ML-DFT-r2SCAN predicts that the (0001) surface plane of InMg₃ (P6₃/mmc) has a direction-averaged surface stress (tensile positive) of 1.12 N/m.

ML-r²SCAN+rVV10 predicts that CoSnTe4 (C2/m) has a hyperbolic spectral bandwidth Δ(ħω) of 0.000 eV.

ML-DFT-r2SCAN predicts that Hf2CuZn (P4mm) has a real part ε_1 of the complex permittivity for 633 nm light of 5.7.

ML-r²SCAN+rVV10 predicts that Sc₄IrAsBi₂ (P-4m2) has a stiffness matrix element C33 of 121 GPa.

ML-DFT-r2SCAN predicts that MgAgAl2 (Pnma) has an average speed of sound of 3.26 km/s.

ML-DFT-r2SCAN gives Sn₅Ge₂S₅ (I-43m) a stiffness matrix element C11 of 56 GPa.

ML-r²SCAN+U gives Pd₂Ru₃O₇ (P1) a vibrational Helmholtz energy A_vib at 50 K of 68.1 meV per atom.

ML-DFT-r2SCAN predicts that NiNdP (I4₁md) has a stiffness matrix element C33 of 191 GPa.